# Predictions of a model fitted to DFT for materials that may not exist (not first-principles results)

ML-r2SCAN+rVV10, quasi-harmonic to first order predicts that Ag2 Ba4 Ca1 Ga1 Zn1 in P4/mmm, no. 123 has an average linear CTE at room temperature (r2SCAN) of 20.0 ppm/K.
ML-r2SCAN+U and HSE06 predicts that K1 Mn1 O4 P1 in Pnma, no. 62 has an electronic contribution to the dielectric constant of 2.63.
an ML model of the study of adsorption in HSE06+D4 (starting from r2SCAN's structures) gives the (001) surface plane of Li1 S2 Si1 in P2/c, no. 13 an energy change on oxygen adsorption using the HSE06 hybrid functional with Grimme's D4 dispersion of 1.64 eV.
ML-HSE gives Be1 F4 In1 Tl1 in P21/m, no. 11 a predicted E_gap of 2.47 eV.